Output of a DFT surrogate for known or invented materials:

cubic V₆MnGe (Pm3̄) / ML-r2SCAN / predicted band gap 0.00 eV
monoclinic Ni₄GePt₃ (P2₁/m) / ML-PBEsol / resistivity at 300 K 16.3 μΩ cm
film of orthorhombic GeAsSe(001) on tetragonal SnO₂(110), lattice match 2 / ML-r2SCAN+rVV10 with HSE06 band edges / valence offset (film less substrate) 2.39 eV
a-Sb-Se-S-Te (28 at.% Se, 27 at.% S and 17 at.% Te, balance Sb) / ML-r2SCAN with HSE06's shift (remark: a learned potential made the glass; this method failed a lab check) / predicted Tauc gap 1.05 eV
monoclinic Sr₆Te₅Se (C2/m), at 300 K / ML-r2SCAN+rVV10 / isotopically pure lattice thermal conductivity 6.6 W/(m K)
cubic ordered AlSb₀.₂₅As₀.₇₅ (P4̄3m), substitutional oxygen impurity at the antimony site / ML-DD-RSH-CAM (remark: further charges may be stable) / transition level above valence band (0/-1) 1.29 eV
orthorhombic MgV₄O₈ (Imm2) / ML-r2SCAN+U / energy of formation -2.53 eV per atom
tetragonal Ba₂ZnN₂ (I4/mmm), hydrogen at an interstitial site / ML-DD-RSH-CAM (remark: further charges may be stable) / transition level above valence band (+1/0) 1.64 eV
Bi4S3Se3 (Cm) / ML-r2SCAN and r2SCAN+rVV10 / electronic permittivity 13.9
orthorhombic GdGaZn₂ (Cmcm), (041) slab / ML-r2SCAN / work function 3.82 eV
HfCuIn2 (P4/mmm) / ML-r2SCAN / predicted band gap 0.00 eV
BeSe (F-43m) / ML-r2SCAN / mean linear thermal expansion at 300 K 7.7 ppm/K